beryllium fluoride (10-10) [P3121]/lutetium pyrosilicate (010) [C2/m] interface by ML-r²SCAN+rVV10 (remark: this method failed a lab check) → work of separation 1.9 J m-2
Al2MgSe4(10-1) surface [P2/m] by ML-r²SCAN+rVV10 → IP 5.9 eV
As3Cd2Sb [C2], arsenic vacancy (VAs) by ML-r²SCAN with HSE06 band edges (remark: further charges may be stable) → E(0/−) - E_VBM 0.5 eV
MgRb2S4Sn [I-42m] by ML-HSEsol → static dielectric constant ε_0 7